compound & symmetry & system & method & surface energy γ [J m-2] \\
\hline
Ra6Al11Ga3N18 & I4/m & (310) surface & ML-DFT (r2SCAN) & 1.10 \\
cubic CuNiZn(331) surface & F-43m & - & ML-r2SCAN+rVV10 & 1.95 \\
tetragonal NbSbTi2(101) surface & P4_2/mmc & - & ML-DFT-PBEsol & 1.80 \\
Fe2Co9Ru & P-3m1 & (10-10) surface & ML-DFT (r2SCAN) & 2.52 \\
tetragonal B2Ru2ScW4(110) surface & P-42m & - & ML-DFT (r2SCAN) & 2.76 \\
monoclinic As3Sc4Se(10-1) surface & P2/m & - & ML-DFT (r2SCAN) & 0.68 \\
orthorhombic CuKPRb(001) surface & Pnma & - & ML-DFT (r2SCAN) & 0.28 \\
tetragonal As2Ga4GeS(110) surface & I-42m & - & ML-r2SCAN+rVV10 & 0.82 \\